Crystal & Symmetry & Method & Estimated electronic band gap [eV] \\
\hline
monoclinic Ca$_{3}$Al$_{4}$Ir$_{3}$ & P2$_{1}$/m & ML-r²SCAN & 0.00 \\
Ag1 As3 Cu1 O9 & P$\bar{1}$ & ML-r²SCAN & 0.91 \\
orthorhombic MgCu$_{5}$Al$_{2}$ & Pbam & ML-r²SCAN & 0.00 \\
monoclinic Sc$_{3}$Sb$_{12}$Cl$_{6}$O$_{20}$ & P2$_{1}$/c & ML-r²SCAN+rVV10 & 0.04 \\
monoclinic Ba$_{3}$Hf$_{14}$Sc$_{6}$Pt$_{4}$S$_{48}$ & C2 & ML-r²SCAN+rVV10 & 1.41 \\
monoclinic CuMo$_{2}$F$_{8}$ & P2/m & ML-r²SCAN+U & 0.66 \\
trigonal BiAuHfS$_{4}$ & P-3m1 & ML-r²SCAN+rVV10 & 0.79 \\
CoIr2S5 & P-1 & ML-r²SCAN+rVV10 & 0.00 \\